a-HfSiZrOx (Hf:Si:Zr = 75:22:3) by ML-r2SCAN with HSE06's shift (remark: a learned potential made the glass; this method failed a lab check) → index of refraction at 633 nm 1.964
a-Ga₀.₇₃Ge₀.₂₇Ox by ML-r2SCAN with HSE06's shift (remark: a learned potential made the glass; this method failed a lab check) → index of refraction at 633 nm 1.849
amorphous Hf93Y7 oxynitride with 6% N by ML-r2SCAN with HSE06's shift (remark: a learned potential made the glass; this method failed a lab check) → index of refraction at 633 nm 2.136
a-Hf₀.₇₃Nb₀.₂₇Ox by ML-r2SCAN with HSE06's shift (remark: a learned potential made the glass; this method failed a lab check) → index of refraction at 633 nm 2.140
a-Zr₀.₆₄La₀.₂₅Hf₀.₁₁Ox by ML-r2SCAN with HSE06's shift (remark: a learned potential made the glass; this method failed a lab check) → index of refraction at 633 nm 2.138
amorphous Na92Mg8 oxide by ML-r2SCAN with HSE06's shift (remark: a learned potential made the glass; this method failed a lab check) → index of refraction at 633 nm 1.748
a-La₀.₄₉In₀.₃₂Hf₀.₁₉Ox by ML-r2SCAN with HSE06's shift (remark: a learned potential made the glass; this method failed a lab check) → index of refraction at 633 nm 2.068
amorphous Al65Lu35 oxide by ML-r2SCAN with HSE06's shift (remark: a learned potential made the glass; this method failed a lab check) → index of refraction at 633 nm 1.782
amorphous aluminum silicon oxynitride (Al₀.₇Si₀.₃O₁.₂₈₃N₀.₂₄₄) by ML-r2SCAN with HSE06's shift (remark: a learned potential made the glass; this method failed a lab check) → index of refraction at 633 nm 1.699
a-In₀.₅₁Sn₀.₂₅Ga₀.₁₉Si₀.₀₅Ox by ML-r2SCAN with HSE06's shift (remark: a learned potential made the glass; this method failed a lab check) → index of refraction at 633 nm 2.037
amorphous N90Ge10 oxide by ML-r2SCAN with HSE06's shift (remark: a learned potential made the glass; this method failed a lab check) → index of refraction at 633 nm 1.742
a-Zr₀.₄₇Ta₀.₂₃Ti₀.₂₃Lu₀.₀₇Ox by ML-r2SCAN with HSE06's shift (remark: a learned potential made the glass; this method failed a lab check) → index of refraction at 633 nm 2.204
a-TiZrSiOx (Ti:Zr:Si = 50:33:17) by ML-r2SCAN with HSE06's shift (remark: a learned potential made the glass; this method failed a lab check) → index of refraction at 633 nm 2.167
a-Si₀.₆Ca₀.₂₇P₀.₀₈B₀.₀₅Ox by ML-r2SCAN with HSE06's shift (remark: a learned potential made the glass; this method failed a lab check) → index of refraction at 633 nm 1.556
amorphous Sn62Sb22Zn16 oxide by ML-r2SCAN with HSE06's shift (remark: a learned potential made the glass; this method failed a lab check) → index of refraction at 633 nm 2.067
amorphous Hf31Al27Ga26Ge16 oxide by ML-r2SCAN with HSE06's shift (remark: a learned potential made the glass; this method failed a lab check) → index of refraction at 633 nm 1.883
a-Ga₀.₉Pb₀.₁Ox by ML-r2SCAN with HSE06's shift (remark: a learned potential made the glass; this method failed a lab check) → index of refraction at 633 nm 1.940
a-HfZrTeOx (Hf:Zr:Te = 83:10:7) by ML-r2SCAN with HSE06's shift (remark: a learned potential made the glass; this method failed a lab check) → index of refraction at 633 nm 2.112
amorphous Si46B22Mg21Hf11 oxide by ML-r2SCAN with HSE06's shift (remark: a learned potential made the glass; this method failed a lab check) → index of refraction at 633 nm 1.594
a-Ta₀.₄₄Zn₀.₃₇Sn₀.₁₉Ox by ML-r2SCAN with HSE06's shift (remark: a learned potential made the glass; this method failed a lab check) → index of refraction at 633 nm 2.060
amorphous Zr48Al28Hf12W12 oxynitride with 45% N by ML-r2SCAN with HSE06's shift (remark: a learned potential made the glass; this method failed a lab check) → index of refraction at 633 nm 2.396
a-Nb₀.₆₃H₀.₂₂Ni₀.₁₅ (2.053 g/cm3) by ML-r2SCAN with HSE06's shift (remark: a learned potential made the glass; this method failed a lab check) → index of refraction at 633 nm 2.543
a-Sn₀.₄Zn₀.₃₅Hf₀.₂₅Ox by ML-r2SCAN with HSE06's shift (remark: a learned potential made the glass; this method failed a lab check) → index of refraction at 633 nm 2.045
a-Hf₀.₇₁Zr₀.₁₅Ta₀.₁₁La₀.₀₃Ox by ML-r2SCAN with HSE06's shift (remark: a learned potential made the glass; this method failed a lab check) → index of refraction at 633 nm 2.116